Rough figures, taken from calculations and perturbed at random

We ran approximate HSE06 on Al on Ti's site next to Mg on Ti's site in anatase TiO2 (remark: the host may rearrange around Al_Ti–Mg_Ti(0); the host may rearrange around Mg_Ti(+1)) and found that its complex binding energy, Al_Ti(-1) + Mg_Ti(+1) → Al_Ti–Mg_Ti(0) is 1.56 eV.

When O on N's site next to S on N's site in wurtzite GaN is calculated with approximate HSE06, the fixed-charge binding energy (q = 0) is -0.1 eV.

We ran approximate HSE06 on interstitial H next to interstitial H in monoclinic HfO2 and found that its binding energy with pair and constituents neutral is 3.17 eV.

When F on O's site next to Mg on Zn's site in wurtzite ZnO is calculated with approximate HSE06, the pair binding energy at total charge +1 is -0.16 eV.

We ran approximate HSE06 on Ge on C's site next to S on C's site in diamond and found that its energy released by the reaction Ge_C(0) + S_C(-1) → Ge_C–S_C(-1) is 0.04 eV.

When a single Zr vacancy as a nearest neighbour of the O vacancy in HfZrO4 [Pc] (an ordered alloy) is calculated with approximate HSE06 (remark: the host may rearrange around v_O–v_Zr(0); v_Zr can rearrange into a lower defect), the binding energy (positive if they attract) (v_O(+2) + v_Zr(-2) → v_O–v_Zr(0)) is 1.97 eV.

When the Zn_Al-Zr_Al pair in α-Al2O3 is calculated with approximate HSE06, the binding energy associated with Zn_Al(-1) + Zr_Al(0) → Zn_Al–Zr_Al(-1) is 0.25 eV.

When P on Si's site next to interstitial C in c-Si is calculated with approximate HSE06, the complex binding energy for total charge 0 is 0.93 eV.